# Machine-learning estimates for known or invented materials (not first-principles results)

Q: What does ML-r2SCAN give for the strontium manganese oxide Sr₅Mn₂O₈ in I4/mmm?
A: The low-frequency dielectric constant is 15.

Q: What does ML-r2SCAN+U and PBEsol+U give for Ba3PtW2O9 in C2?
A: The low-frequency dielectric constant is 25.

Q: What does ML-r2SCAN and r2SCAN+rVV10 give for LaI3 in R-3?
A: The low-frequency dielectric constant is 8.

Q: What does ML-r2SCAN and HSE06 give for Ca5MgO6 in C2/m?
A: The low-frequency dielectric constant is 17.

Q: What does ML-r2SCANh give for the lanthanum aluminum nitride La₂AlN₃ in P3₂12?
A: The low-frequency dielectric constant is 30.

Q: What does ML-r2SCAN and PBEsol+U give for Mg₁₆SbS₁₅ in Fmm2?
A: The low-frequency dielectric constant is 9.

Q: What does ML-r2SCAN give for Mo₂B₂O₉ in C2?
A: The low-frequency dielectric constant is 7.

Q: What does ML-r2SCAN+U and HSE06 give for the zirconium vanadium oxide ZrVO₃ in R3c?
A: The low-frequency dielectric constant is 17.